- Mg2Al9Zn28Ag (Im-3m): ML-r²SCAN αV/3 at 300 K 20 ×10⁻⁶ K⁻¹
- magnesium gallium oxide (Fd3̄m, No. 227): ML-r2SCAN, quasi-harmonic to first order r2SCAN-calculated average linear thermal expansivity at T = 300 K 6 ×10⁻⁶ K⁻¹
- Y₄Zn₂Si₃Pd₆Pt₁₂ (Pm, No. 6): ML-r2SCAN, quasi-harmonic to first order r2SCAN-calculated average linear thermal expansivity at T = 300 K 10 ×10⁻⁶ K⁻¹
- C₁₅H₁₈Cl₂O (C2, No. 5): ML-r2SCAN+rVV10, quasi-harmonic to first order r2SCAN-calculated average linear thermal expansivity at T = 300 K 25 ×10⁻⁶ K⁻¹
- NbNi intermetallic (P4/mmm, No. 123): ML-r2SCAN, quasi-harmonic to first order r2SCAN-calculated average linear thermal expansivity at T = 300 K 8 ×10⁻⁶ K⁻¹
- cobalt selenide (Co₂Se) (C2/c, No. 15): ML-r2SCAN, quasi-harmonic to first order r2SCAN-calculated average linear thermal expansivity at T = 300 K 17 ×10⁻⁶ K⁻¹
- BNi₃N₄ (C2/m, No. 12): ML-r2SCAN, quasi-harmonic to first order r2SCAN-calculated average linear thermal expansivity at T = 300 K 6 ×10⁻⁶ K⁻¹
- lanthanum hafnium zirconium nitride (LaHf₄Zr₃N₅) (Pmmm, No. 47): ML-r2SCAN, quasi-harmonic to first order r2SCAN-calculated average linear thermal expansivity at T = 300 K 6 ×10⁻⁶ K⁻¹